Machine-learning estimates, not calculations

Within ML-estimated r²SCAN+rVV10, tetragonal W5Si3(100) on top of hexagonal TiSe(10-10) is found to have a W_sep of 1.55 J m⁻².
Within ML-estimated r²SCAN+rVV10, cubic YP(100) on top of orthorhombic Sb2S3(100) (remark: this method failed a lab check: work of separation) is found to have a W_sep of 0.45 J m⁻².
Pnma NiGe(101) on Pm-3m MgPd(110) was studied in ML-estimated r²SCAN+rVV10, where its W_sep equals 2.57 J m⁻².
Pt(111) bonded to Ta-terminated 211 MAX-type Ta2AlC(0001) was studied in ML-estimated r²SCAN+rVV10 (remark: this method has passed no lab check, and failed one on pairs that react), where its W_sep equals 6.01 J m⁻².